Estimates for ideal, clean interfaces

| Formula | Method | Remark | Work of separation [J/m²] |
|---|---|---|---|
| R-3c Ni3C(10-14)/Im-3m Fe(110) | surrogate r2SCAN+rVV10 | - | 4.5 |
| P63/mmc Ho(10-10)/Ibam V6Si5(011) | surrogate r2SCAN+rVV10 | - | 3.3 |
| Fddd TiSi2(001) on P-3m1 HfS2(0001) | surrogate r2SCAN+rVV10 | this method failed a lab check: work of separation | 0.7 |
| P6/mmm ThNi2(10-10)/Fm-3m Ca(110) | surrogate r2SCAN+rVV10 | - | 3.1 |